According to ML-RPBE, the (011) surface of BaMg2Ga3 in Cmcm has a ΔE_HCOO* (RPBE) of -2.53 eV.
According to ML-RPBE, the PtLaGe(11-21) surface in P-62m has a S adsorption energy (RPBE) of -1.93 eV.
At the ML-RPBE level, the (110) surface of Cu2MnSi in Fm-3m shows a ΔE_HCOO* (RPBE) of -1.19 eV.
According to ML-r2SCAN, the Sr13SiNi8Ge(010) surface in Cmce has a S adsorption energy (r2SCAN) of -3.02 eV.
According to an ML model of the study of adsorption in HSE06 (starting from r2SCAN's structures), the Lu4Sr3O9(10-14) surface in R-3 has an adsorption energy E_ads of H at the HSE06 level of 0.12 eV.
According to an ML model of the study of adsorption in HSE06 (starting from r2SCAN's structures), the (001) surface of HfCoBC in P4/nmm has an adsorption energy E_ads of O at the HSE06 level of 0.28 eV.
According to ML-RPBE, the C11b CuZr2(110) surface has a C adsorption energy (RPBE) of 0.24 eV.
According to ML-RPBE, the (100) surface of Ca2Mg2Fe4Ni13B3 in Cmm2 has an O adsorption energy (RPBE) of -1.24 eV.
At the ML-r2SCAN level, the (001) surface of Y6Zn5Sn in Immm shows a F adsorption energy (r2SCAN) of -3.03 eV.
According to an ML model of the study of adsorption in HSE06+D4 (starting from r2SCAN+rVV10's structures), the VTi3C4(201) surface in Cmmm has a S adsorption energy (HSE06+D4) of -0.95 eV.
At the ML-RPBE level, the (110) surface of LaFeSn3 in I4mm shows an O adsorption energy (RPBE) of -0.74 eV.
At the ML-RPBE level, the PdCa2Si(0001) surface in R3m shows a N adsorption energy (RPBE) of -0.72 eV.